| Formula | Functional | Remark | Ec − EF at the interface [eV] |
|---|---|---|---|
| HfIr3(100) [Pm-3m]/tellurium trioxide (01-12) [R-3c] | ML-r2SCAN+rVV10 with HSE06 band edges | this method failed a lab check | -0.2 |
| Pm-3m LaMg(111) on P4/nmm WO3(001) | ML-r2SCAN+rVV10 with HSE06 band edges | this method failed a lab check | -1.0 |
| Cu3Au(110) [Pm-3m]/cesium peroxide (011) [Immm] | ML-r2SCAN+rVV10 with HSE06 band edges | this method failed a lab check | 2.4 |
| lanthanum hexaboride (111) [Pm-3m]/lanthanum disilicate (001) [P21/c] | ML-r2SCAN+rVV10 with HSE06 band edges | this method failed a lab check | 2.7 |
| Fm-3m ThP(100) on F-43m AlSb(100) | ML-r2SCAN+rVV10 with HSE06 band edges | this method failed a lab check | 0.9 |
| LaPt2(111) [Fd-3m]/ferric oxide (01-12) [R-3c] | ML-r2SCAN+rVV10 with HSE06 band edges | this method failed a lab check | 1.2 |
| hafnium(10-11) [P63/mmc]/Bi2Te2Se(0001) [R-3m] | ML-r2SCAN+rVV10 with HSE06 band edges | this method failed a lab check | -0.6 |
| titanium trialuminide (001) [I4/mmm]/lithium peroxide (10-10) [P63/mmc] | ML-r2SCAN+rVV10 with HSE06 band edges | this method failed a lab check | 2.0 |
| NbRh3(111) [Pm-3m]/silicon carbide (110) [F-43m] | ML-r2SCAN+rVV10 with HSE06 band edges | this method failed a lab check | 0.7 |
| lanthanum(0001) [P63/mmc]/Ga4GeO8(20-1) [C2/m] | ML-r2SCAN+rVV10 with HSE06 band edges | this method failed a lab check | 0.2 |
| Bi3Se4(0001) [R-3m]/thallium indium disulfide (10-12) [P63/mmc] | ML-r2SCAN+rVV10 with HSE06 band edges | this method failed a lab check | 0.2 |
| rhenium(10-11) [P63/mmc]/praseodymium(III) oxide (100) [Ia-3] | ML-r2SCAN+rVV10 with HSE06 band edges | this method failed a lab check; 4f levels left out | 1.7 |
| Fm-3m Pt(110) on P-421m BaS3(001) | ML-r2SCAN+rVV10 with HSE06 band edges | this method failed a lab check | 1.1 |
| Ti2GaN(0001) [P63/mmc]/CaZnF4(001) [I41/a] | ML-r2SCAN+rVV10 with HSE06 band edges | this method failed a lab check | 1.3 |
| ZrW2(110) [Fd-3m]/antimony selenide (100) [Pnma] | ML-r2SCAN+rVV10 with HSE06 band edges | this method failed a lab check | 0.6 |
| Hf5Si3(10-10) [P63/mcm]/Si3Ge(110) [P-4m2] [diamond structure (100)] | ML-r2SCAN+rVV10 with HSE06 band edges | this method failed a lab check | 0.4 |
| copper diselenide (010) [Pnnm]/indium monosulfide (100) [Pnnm] | ML-r2SCAN+rVV10 with HSE06 band edges | this method failed a lab check | 0.3 |
| FeAl3Si2(001) [Pbcn]/barium antimonate (10-11) [P-31m] | ML-r2SCAN+rVV10 with HSE06 band edges | this method failed a lab check | 0.3 |
| lutetium monosulfide (100) [Fm-3m]/aluminum fluoride (0001) [R-3c] | ML-r2SCAN+rVV10 with HSE06 band edges | this method failed a lab check | 2.3 |
| ZrMo2(111) [Fd-3m]/La4Ti3O12(0001) [R-3] | ML-r2SCAN+rVV10 with HSE06 band edges | this method failed a lab check | 0.5 |
| terbium arsenide (100) [Fm-3m]/rubidium trisulfide (010) [Cmc21] | ML-r2SCAN+rVV10 with HSE06 band edges | this method failed a lab check; 4f levels left out | 0.7 |
| nickel subsulfide (01-12) [R32]/lanthanum aluminate (11-20) [R-3c] | ML-r2SCAN+rVV10 with HSE06 band edges | this method failed a lab check | 1.8 |
| niobium(111) [Im-3m]/calcium sulfide (100) [Fm-3m], fit 2 | ML-r2SCAN+rVV10 with HSE06 band edges | this method failed a lab check | 0.4 |
| niobium diselenide (0001) [P63/mmc]/silica(01-11) [P3221] | ML-r2SCAN+rVV10 with HSE06 band edges | this method failed a lab check | 3.8 |
| Fm-3m Pt(111) on Pbcn AlTaO4(010) | ML-r2SCAN+rVV10 with HSE06 band edges | this method failed a lab check | 2.0 |
| niobium disilicide (10-10) [P6222]/cadmium cyanamide (01-12) [R-3m], fit 2 | ML-r2SCAN+rVV10 with HSE06 band edges | this method failed a lab check | 1.5 |
| Fm-3m Cu(111) on Fddd BaAu2P4(001) | ML-r2SCAN+rVV10 with HSE06 band edges | this method failed a lab check | 0.4 |
| Sb2Te(0001) [P-3m1]/BaMg2Sb2(10-11) [P-3m1] | ML-r2SCAN+rVV10 with HSE06 band edges | this method failed a lab check | 1.1 |
| zirconium monotelluride (10-11) [P-6m2]/cadmium tin phosphide (110) [I-42d] | ML-r2SCAN+rVV10 with HSE06 band edges | this method failed a lab check | 0.4 |
| I4/mmm Y2BiO2(001) on P-4m2 Ga2AsP(001) [zincblende (100)] | ML-r2SCAN+rVV10 with HSE06 band edges | this method failed a lab check | 1.0 |
| CuMnAs(001) [P4/nmm]/carbon(100) [Fd-3m] | ML-r2SCAN+rVV10 with HSE06 band edges | this method failed a lab check | 4.4 |
| I4/mcm V5Si3(110) on P-1 HfZrO4(110) [baddeleyite (110)] | ML-r2SCAN+rVV10 with HSE06 band edges | this method failed a lab check | 1.1 |